Surrogate-model predictions

According to ML-r2SCAN+rVV10, F-43m NiMnSb(100) on F-43m SiC(100) (remark: this method failed a lab check: work of separation) has a W_sep of 4.68 J m⁻².

According to ML-r2SCAN+rVV10, cubic LaBi(100) grown on tetragonal In(101) has a W_sep of 0.9 J m⁻².

According to ML-r2SCAN+rVV10, hexagonal Sr(10-10) grown on cubic LaP(100) (remark: this method failed a lab check: work of separation) has a W_sep of 0.94 J m⁻².

According to ML-r2SCAN+rVV10, hexagonal Nb2GaC(0001) grown on cubic Ag(111) has a W_sep of 3.03 J m⁻².

At the ML-r2SCAN+rVV10 level, Pnma NiSi(001) on P63/mmc Hf2S(10-12) shows a W_sep of 3.46 J m⁻².

At the ML-r2SCAN+rVV10 level, cubic ScPt3(110) grown on W(100) (Im-3m) shows a W_sep of 5.26 J m⁻².

According to ML-r2SCAN+rVV10, the CoSi(001)–Pb(001) interface (remark: this method has passed no lab check, and failed one on pairs that react) has a W_sep of 1.54 J m⁻².

At the ML-r2SCAN+rVV10 level, tetragonal MoO2(101) grown on hexagonal TaSi2(0001) shows a W_sep of 2.76 J m⁻².